These calculated values have been blurred a little, so none is exact

Calculations on S substituting for As with substitutional Zn on the Ga site as its nearest neighbour in zinc-blende GaAs (F-43m) with approximate HSE06 yield a binding energy of the neutral pair of 2.12 eV.

Calculations on diffusing Ca interstitials carrying total charge +2 in wurtzite ZnO with approximate r2SCAN (remark: In r2SCAN a form with the displaced host atom further from the guest, or the host further rearranged, lies up to 0.3 eV below the lowest compact form) yield a migration barrier (within the (0 0 1) plane) of 0.75 eV.

With approximate HSE06, we obtain for the Al monovacancy as a nearest neighbour of B substituting for Al in wurtzite AlN (remark: B_Al–v_Al can rearrange into a lower defect) a -2/-3 thermodynamic level (from VBM) of 2.63 eV.

With approximate HSE06, we obtain for a vacancy of Hf next to interstitial H in hafnon (HfSiO4) (remark: the host may rearrange around v_Hf–H_i(+1)) a binding energy of the pair in charge state +1 of 2.19 eV.

Calculations on Mg on In's site next to interstitial F in bixbyite In2O3 with approximate HSE06 (remark: Mg_In–F_i can rearrange into a lower defect; F_i can rearrange into a lower defect) yield an association energy for Mg_In(-1) + F_i(0) → Mg_In–F_i(-1) of 0.64 eV.

With approximate HSE06, we obtain for yttrium in place of one lanthanum atom in hexagonal La2O3 (remark: a level of Y_La(-1) may be missing) a transition level below conduction band (0/-1) of -0.21 eV.

Calculations on one F atom in place of a host O atom directly beside one O atom in an interstitial position in α-Al2O3 with approximate HSE06 (remark: the host may rearrange around F_O–O_i(+2); the host may rearrange around F_O–O_i(+1)) yield a location of ε(+2/+1) above the valence band edge of 0.99 eV.

With approximate HSE06, we obtain for a single Sc atom replacing Hf and the Cu interstitial on neighbouring sites in monoclinic HfO2 a pair binding energy at total charge -2 of 0.14 eV.

Calculations on C on N's site next to interstitial H in cubic BN with approximate HSE06 yield a binding energy (positive if they attract) (Fermi level at the valence band's top) of 0.96 eV.

With approximate HSE06, we obtain for substitutional Mg on the Si site next to Mg on the Si sublattice in beta-Si3N4 (P63/m) (remark: the host may rearrange around Mg_Si–Mg_Si(+1); a lower state of Mg_Si–Mg_Si(+1) may be missing; the host may rearrange around Mg_Si–Mg_Si(0)) a transition level above valence band (+1/0) of 0.53 eV.

Calculations on the As-on-N substitution adjacent to the Ga monovacancy in wurtzite GaN with approximate HSE06 (remark: As_N–v_Ga can rearrange into a lower defect) yield a defect-pair binding energy for As_N(0) + v_Ga(-3) → As_N–v_Ga(-3) of 1.68 eV.

With approximate HSE06, we obtain for the Zn_Ga substitutional defect as a nearest neighbour of Zn substituting for Ga in monoclinic Ga2O3 a 0/-1 transition level relative to the CBM (downward) of 2.89 eV.

Calculations on S on O's site next to Zr on Si's site in α-quartz SiO2 with approximate HSE06 yield a binding energy (positive if they attract) (S_O(+1) + Zr_Si(0) → S_O–Zr_Si(+1)) of 0.7 eV.

Calculations on Sn on interstitial sites carrying total charge +2 in germanium with approximate HSE06 yield a migration energy (in all three dimensions) of 1.27 eV.

Calculations on a single Si vacancy adjacent to one H atom in an interstitial position in zircon (ZrSiO4) with approximate HSE06 (remark: the host may rearrange around v_Si–H_i(+1); v_Si(0) can rearrange into a lower defect; the host may rearrange around v_Si(0); v_Si can rearrange into a lower defect) yield a complex binding energy with E_F at the valence band's top of 2.26 eV.

With approximate HSE06, we obtain for a complex of an Al_Zn substitution and a H_i interstitial in zinc-blende ZnSe (F-43m) a binding energy (positive if they attract) (Fermi level at mid-gap) of 0.29 eV.

With approximate r2SCAN, we obtain for diffusing F interstitials with charge -1 in InP (zinc-blende) a kinetic barrier to long-range diffusion (in all three dimensions) of 0.75 eV.

With approximate HSE06, we obtain for P substituting for C and Mg at a site normally held by Si side by side in 4H-SiC an energy of the +1/0 transition above the valence band top of 0.08 eV.

Calculations on In on Zn moving with a neighbouring V_Zn in charge state -1 in ZnS (zinc-blende) with approximate r2SCAN yield a migration barrier (in all three dimensions) of 1.38 eV.

Calculations on a complex of an Al atom occupying a Zr site and C in place of one O atom in Hf0.5Zr0.5O2 in hafnia's polar orthorhombic form, with Hf and Zr in alternate (001) planes with approximate HSE06 (remark: the host may rearrange around Al_Zr–C_O(+5); Al_Zr–C_O(+5) may not be converged; the host may rearrange around Al_Zr(+1); the host may rearrange around C_O(+6); C_O(+6) may not be converged) yield an equilibrium binding energy at the host's own trapped hole's level of 1.94 eV.

With approximate HSE06, we obtain for fluorine replacing a sulfur atom beside carbon in place of one sulfur atom in 2H-MoS2 (remark: at or just beyond a band edge in HSE06) a +1/0 thermodynamic level (from VBM) of -0.08 eV.

Calculations on mobile interstitial C in fluorite-type NiSi2 with approximate r2SCAN yield a migration barrier (in all three dimensions) of 0.99 eV.

Calculations on titanium replacing a zirconium atom paired with an extra, interstitial oxygen atom in monoclinic ZrO2 with approximate HSE06 (remark: the host may rearrange around Ti_Zr(+2)) yield a binding energy for E_F pinned at the host's own trapped hole's level of 0 eV.

Calculations on As on B's site next to Si on B's site in zinc-blende BAs with approximate HSE06 yield a (+3/+2) level measured from the valence band maximum of 0.9 eV.